Compound  Symmetry  Case  Method  Remark  Result
amorphous Al53Si38La9 oxynitride with 12% N  -  -  ML-DFT (r2SCAN)  a learned potential made the glass  formation energy per atom (ΔEf) -2.85 eV atom⁻¹
As2SnS4  Pnma  -  ML-r²SCAN+rVV10  -  hole effective mass 0.99 m0
Fm-3m LiBr(100) on Fm-3m ZrO2(110), fit 2  -  -  ML-r²SCAN+rVV10 with HSE06 band edges  -  valence band step from ZrO2 to LiBr 0.61 eV
(130) Cd2Mg2Ba2Sb2O11 surface  Cmcm  from the bulk band edges  ML-hybrid DFT (HSE06)  -  ionization potential (IP) 5.88 eV
amorphous Tb0.9In0.1O1.29N0.14 on GaN  -  -  ML-r²SCAN with hybrid band edges  a learned potential made the glass; this method failed a lab check; 4f levels left out  conduction band discontinuity (Tb0.9In0.1O1.29N0.14 relative to GaN) 0.76 eV
a-Sb60Te23Se17 (at.%)  -  -  ML-r²SCAN with HSE06's shift  a learned potential made the glass; this method failed a lab check  predicted optical gap E_opt from Tauc extrapolation 0.41 eV
ZnNi3  P63/m  -  ML-r²SCAN+rVV10  -  bulk modulus K 199 GPa
a-MgO–SiO2 (55 mol% MgO, 45 mol% SiO2)  -  -  an ML model of a learned potential  -  ρ_mass 2.67 g/cm^3
GaP(110) contacted by Pd5In3  -  -  ML-r²SCAN with HSE06 band edges  this method failed a lab check  electron injection barrier 1.35 eV
Nb2Zr5Y6CaF12  Pmm2  -  ML-DFT (r2SCAN)  -  shear modulus of elasticity 45.6 GPa
largely disordered NiTa–a-ZrO2 interface  -  -  ML-DFT (r2SCAN)  a learned potential made the glass  unrelaxed work of separation 3.77 J m-2
Cr2BaO4  Pmmn  -  ML-r²SCANh  without LO-TO splitting  highest optical phonon frequency at Γ 656 cm⁻¹
AlAs0.6875P0.3125–GaAs0.6875P0.3125 heterointerface grown on GaAs(110)  -  -  ML-HSE06 + SOC  this method failed a lab check  valence band step from GaAs0.6875P0.3125 to AlAs0.6875P0.3125 -0.59 eV
Sc2Ni2Rh4Si  Pmmn  -  ML-DFT (r2SCAN)  -  bare plasma frequency ωpl 3.20 eV
a-SiO2–Al2O3 (91.9 mol% SiO2, 8.1 mol% Al2O3)  -  -  ML-r²SCAN with HSE06's shift  a learned potential made the glass; this method failed a lab check  predicted optical gap E_opt from Tauc extrapolation 7.19 eV
Zr53Al29Cu18 amorphous alloy (at.%)  -  -  ML-DFT (r2SCAN)  a learned potential made the glass  formation energy per atom (E_form) -0.21 eV atom⁻¹